Rough figures, taken from calculations and perturbed at random

Sb_Si-C_i in Si was studied in approximate DFT-HSE06, where its binding energy of the complex (positive means attraction) for p-type limit, E_F = E_v equals 0.01 eV.
C on O's site next to Mg on Hf's site in monoclinic HfO2 in P21/c was studied in approximate DFT-HSE06, where its binding energy of the complex (positive means attraction) for C_O⁰ + Mg_Hf²⁻ -> (C_O–Mg_Hf)²⁻ equals 0.48 eV.
Al_Si-H_i in quartz (SiO2) in P3221 was studied in approximate DFT-HSE06, where its binding energy of the complex (positive means attraction) for Al_Si¹⁻ + H_i¹⁺ -> (Al_Si–H_i)⁰ equals 1.53 eV.
Al_Zr-Ti_Hf in ordered Hf0.5Zr0.5O2 in Pc (an ordered alloy) was studied in approximate DFT-HSE06 (remark: the host may rearrange around Al_Zr–Ti_Hf(+1)), where its binding energy of the complex (positive means attraction) for Al_Zr⁰ + Ti_Hf¹⁺ -> (Al_Zr–Ti_Hf)¹⁺ equals 0.06 eV.
Within approximate DFT-HSE06, O_Se-P_Se in 2H-WSe2 is found to have a binding energy of the complex (positive means attraction) for O_Se⁰ + P_Se⁰ -> (O_Se–P_Se)⁰ of 0 eV.
La_Zr-N_O in monoclinic ZrO2 in P21/c was studied in approximate DFT-HSE06, where its binding energy of the complex (positive means attraction) for La_Zr¹⁻ + N_O¹⁻ -> (La_Zr–N_O)²⁻ equals -0.22 eV.
Ga on Al's site next to Si on Al's site in θ-Al2O3 in C2/m was studied in approximate DFT-HSE06, where its binding energy of the complex (positive means attraction) for Ga_Al⁰ + Si_Al¹⁻ -> (Ga_Al–Si_Al)¹⁻ equals 0.8 eV.
Zr_Al-H_i in AlN was studied in approximate DFT-HSE06, where its binding energy of the complex (positive means attraction) for n-type limit, E_F = E_c equals 0.53 eV.
Within approximate DFT-HSE06, Ge_Si-C_i in 4H-SiC is found to have a binding energy of the complex (positive means attraction) for Ge_Si⁰ + C_i⁰ -> (Ge_Si–C_i)⁰ of -0.21 eV.
Within approximate DFT-HSE06, Mg_Ti-H_i in rutile TiO2 (remark: sensitive to the host's soft mode; the host may rearrange around Mg_Ti–H_i(+2)) is found to have a binding energy of the complex (positive means attraction) for Mg_Ti⁰ + H_i¹⁺ + h⁺ -> (Mg_Ti–H_i)²⁺ of 0.29 eV.
A vacancy of In next to interstitial H in InGaZnO4 in P2/m (an ordered alloy) was studied in approximate DFT-HSE06, where its binding energy of the complex (positive means attraction) for V_In³⁻ + H_i¹⁺ -> (V_In–H_i)²⁻ equals 2.28 eV.
Within approximate DFT-HSE06, Mg on In's site next to Se on P's site in zinc-blende InP in F-43m is found to have a binding energy of the complex (positive means attraction) for Mg_In¹⁻ + Se_P¹⁺ -> (Mg_In–Se_P)⁰ of 0.89 eV.
F_O-Li_Ga in beta-Ga2O3 was studied in approximate DFT-HSE06, where its binding energy of the complex (positive means attraction) for F_O¹⁺ + Li_Ga⁰ -> (F_O–Li_Ga)¹⁺ equals 1.11 eV.
Se_S-V_S in 2H-MoS2 was studied in approximate DFT-HSE06, where its binding energy of the complex (positive means attraction) for p-type limit, E_F = E_v equals 0.01 eV.
Si_Ga-Sn_Ga in GaN was studied in approximate DFT-HSE06, where its binding energy of the complex (positive means attraction) for Si_Ga¹⁺ + Sn_Ga¹⁺ -> (Si_Ga–Sn_Ga)²⁺ equals -0.18 eV.
Within approximate DFT-HSE06, F_O-V_Sn in α-SnO is found to have a binding energy of the complex (positive means attraction) for neutral pair from neutral constituents of 1.68 eV.
Within approximate DFT-HSE06, Ca_Y-H_i in cubic Y2O3 is found to have a binding energy of the complex (positive means attraction) for Ca_Y⁰ + H_i¹⁺ -> (Ca_Y–H_i)¹⁺ of 0.45 eV.
Within approximate DFT-HSE06, Al on Sc's site next to a vacancy of O in cubic Sc2O3 in Ia-3 is found to have a binding energy of the complex (positive means attraction) for Al_Sc⁰ + V_O¹⁻ -> (Al_Sc–V_O)¹⁻ of -0.06 eV.
Si on La's site next to interstitial O in hexagonal La2O3 in P-3m1 was studied in approximate DFT-HSE06, where its binding energy of the complex (positive means attraction) for Si_La¹⁺ + O_i¹⁺ -> (Si_La–O_i)²⁺ equals 0.17 eV.
Within approximate DFT-HSE06, Na_Ca-F_i in fluorite CaF2 is found to have a binding energy of the complex (positive means attraction) for Na_Ca¹⁻ + F_i¹⁻ -> (Na_Ca–F_i)²⁻ of -0.94 eV.
B_Si-P_Ge in zinc-blende Si0.5Ge0.5 (an ordered alloy) was studied in approximate DFT-HSE06 (remark: B_Si–P_Ge(0) can rearrange into a lower defect; B_Si(-1) can rearrange into a lower defect), where its binding energy of the complex (positive means attraction) for B_Si¹⁻ + P_Ge¹⁺ -> (B_Si–P_Ge)⁰ equals 0.06 eV.
Within approximate DFT-HSE06, N on O's site next to interstitial H in bixbyite In2O3 in Ia-3 is found to have a binding energy of the complex (positive means attraction) for N_O²⁺ + H_i¹⁺ -> (N_O–H_i)³⁺ of -0.73 eV.
Si_N-V_N in beta-Si3N4 was studied in approximate DFT-HSE06, where its binding energy of the complex (positive means attraction) for Si_N¹⁺ + V_N¹⁻ -> (Si_N–V_N)⁰ equals 2.39 eV.
Within approximate DFT-HSE06, Zn_Ga-H_i in CuAu-I ordered In0.5Ga0.5As (an ordered alloy) is found to have a binding energy of the complex (positive means attraction) for Zn_Ga¹⁻ + H_i¹⁺ -> (Zn_Ga–H_i)⁰ of 0.79 eV.
N on O's site next to a vacancy of O in Si2N2O in Cmc21 was studied in approximate DFT-HSE06, where its binding energy of the complex (positive means attraction) for N_O⁰ + V_O²⁺ -> (N_O–V_O)²⁺ equals -0.39 eV.